Estimates for ideal, clean interfaces

crystal; method; remark; separation work [J/m^2]
Pm-3m AuZn(100) on P42/mmc PtS(110); ML-estimated r2SCAN+rVV10; this method failed a lab check: work of separation; 2.33
hexagonal Ti(0001) on top of cubic LiZn(100); ML-estimated r2SCAN+rVV10; -; 2.48
cubic V3Si(100) on top of orthorhombic IrSi(101); ML-estimated r2SCAN+rVV10; -; 4.5
Pm-3m BaMoO3(100) on Pm-3m SrTl(111); ML-estimated r2SCAN+rVV10; -; 2.02
Pm-3m NdZn(111) on P-3m1 CaCd2Sb2(0001); ML-estimated r2SCAN+rVV10; this method failed a lab check: work of separation; 1.75
orthorhombic InI(010) on top of tetragonal RbAlF4(100); ML-estimated r2SCAN+rVV10; -; 0.24
cubic ZrIr3(100) on top of defect chalcopyrite ZnAl2Te4(100); ML-estimated r2SCAN+rVV10; this method failed a lab check: work of separation; 2.72
P63mc MoN(10-10) on I-42d MgGeAs2(100); ML-estimated r2SCAN+rVV10; this method failed a lab check: work of separation; 2.03